Task: estimate the ML-r2SCAN result for 3C-SiC(110) contacted by TaSi2.
Answer: interface energy 2.87 J/m²

Task: estimate the ML-r²SCAN+rVV10 result for cadmium diarsenide (CdAs2) (Pna2_1) (remark: without LO-TO splitting).
Answer: highest zone-center phonon frequency 267 cm-1

Q: What does ML-r2SCAN give for CsAlF7 (P2_1/c)?
A: The estimated band gap is 2.09 eV.

Q: What does ML-r2SCAN give for ZrAg3Sn2Po3 (P-3m1)?
A: The phonon-limited resistivity at 300 K is 84 μΩ cm.

Task: estimate the ML model of a dielectric-dependent hybrid+SOC result for PbHfxTi1−xO3 (x = 0.25)/BaxCa1−xSnO3 (x = 0.5), pseudomorphic on PrScO3(001) (remark: this method failed a lab check).
Answer: electron barrier from the first layer into the second -0.04 eV

Q: What does ML-r²SCAN+rVV10 give for Sb33Ga24Te43 glass (remark: a learned potential made the glass)?
A: The Young's modulus is 29.8 GPa.

Task: estimate the ML-r2SCAN result for a film of crystalline HfAlC2 on a-HfO2 (remark: a learned potential made the glass).
Answer: unrelaxed work of separation 3.27 J/m²

Task: estimate the ML-r²SCAN+rVV10 result for 59.8TiO2-37.1ZrO2-3.1Ta2O5 glass (mol%) (remark: a learned potential made the glass).
Answer: Young's modulus 128 GPa

Task: estimate the ML-r2SCAN result for amorphous SiO2/HfO2 with a mixed-oxide dipole layer (75% Ti, 25% W) (remark: a learned potential made the glass; this method failed a lab check; the HfO2 is largely crystalline).
Answer: threshold shift -0.150 V

Q: What does ML-BEEF-vdW, on RPBE's structures give for Ti5AgZn6(101) surface (Immm)?
A: The adsorption energy of H by BEEF-vdW is -0.76 eV.

Q: What does ML-r2SCAN give for the (131) surface of YSc5C6 (C2/m)?
A: The surface energy is 1.20 J/m2.

Task: estimate the ML-r²SCAN+rVV10 result for the Ti2CCl2/GaS monolayer junction.
Answer: unrelaxed work of separation 0.23 J/m²

Q: What does ML-r2SCAN give for Zr2ZnAl3 (P6_3/mmc)?
A: The formation energy is -0.56 eV/atom.

Task: estimate the ML model of a dielectric-dependent hybrid+SOC result for β-Al0.5In0.25Ga1.25O3/β-AlIn0.5Ga0.5O3 on β-Al1.25Ga0.75O3(010) (remark: this method failed a lab check).
Answer: electron barrier from the first layer into the second -0.25 eV

Task: estimate the ML-r2SCAN result for BaIr3Ga2 (P6/mmm).
Answer: phonon-limited resistivity at 300 K 19.9 μΩ cm

Task: estimate the ML-r2SCAN result for MgZn7Cu2Pt7O18(100) surface (P2_1).
Answer: surface energy 1.24 J/m2